ML-r2SCAN with HSE06 band edges predicts that Yb on 4H-SiC(0001) (remark: this method failed a lab check) has an n-SBH of 1.23 eV.
ML-r²SCAN predicts that Sc2Pd6Be (space group Fm-3m) has a formation energy from the elements of -0.87 eV atom⁻¹.
ML-r²SCAN predicts that a CaGe₂/O-terminated diamond (001) Schottky junction has an interfacial energy γ of -4.08 J m⁻².
ML-r2SCAN+rVV10 predicts that Fd-3m LuIr2(100) on Pm-3m SrTiO3(100) (remark: this method failed a lab check) has a work of separation of 2.77 J m⁻².